Estimates, from a fitted model

Columns: ML-estimated energy of formation [eV/atom]; ML-estimated Debye temperature θ_D [K]; ML-estimated bulk modulus [GPa]
TaV2Ge [Pm-3n] is -0.35 376 186
Rb2PtCl4 is -1.6 148 13.4
CrFeS<sub>4</sub> is -0.61 425 71
Ba<sub>3</sub>MgZn<sub>6</sub>Se<sub>10</sub> is -1.4 236 48.0
PbSeI is -0.42 125 23.5
HLaZnO<sub>3</sub> is -2.4 378 98
Na<sub>17</sub>Si<sub>4</sub> is -0.08 265 17.1
W<sub>7</sub>N<sub>3</sub> is -0.19 394 375
MgNb3H17 is -0.02 430 40.6
In<sub>2</sub>Mn<sub>3</sub> is -0.03 289 74
ScCuAl<sub>2</sub> is -0.48 485 96
Rb2CrSe4 is -0.9 142 15.0
Nb2Se2O3 is -2.0 278 56
Ba5TiNb4O17 is -3.2 403 116
MnCo is -0.15 466 168
FeAg<sub>2</sub>GeSe<sub>4</sub> is -0.29 190 52
MgSn2 is -0.14 203 42.1
F<sub>4</sub>SnSr<sub>3</sub>Zn is -2.9 285 54
Dy<sub>6</sub>Ti<sub>23</sub> is -0.01 301 82
In<sub>2</sub>Te<sub>2</sub>Se is -0.49 162 26.8
RbFe(SO4)2 is -1.8 365 34.4
Br5CeCu is -1.5 144 18.9
Lu<sub>5</sub>Bi<sub>3</sub> [P6<sub>3</sub>/mcm] is -0.77 178 67
Sn<sub>7</sub>Hf<sub>3</sub> [Im-3m] is -0.37 263 95
FeMo<sub>3</sub>P<sub>7</sub> is -0.55 636 198
Sr<sub>3</sub>SiS is -1.2 265 38.8
Rh<sub>3</sub>P is -0.55 336 238
Nb<sub>1.128</sub>Se<sub>1.95</sub>O<sub>0.05</sub> is -1.0 226 63